- La4Co3Cu4Ni3Ge3 (C2/m): ML-DFT-r2SCAN shear modulus 36 GPa